Compound; Method; Remark; Work of separation [J m⁻²]
YNiSb(110) [F4̄3m] deposited on Cu₂CdSnTe₄(101) [I4̄2m]; ML-r²SCAN+rVV10; this method failed a lab check; 1.58
Sb₂Te₃(0001) [R3̄m] deposited on Mg₂NF(001) [I4₁/amd]; ML-r²SCAN+rVV10; this method failed a lab check; 0.39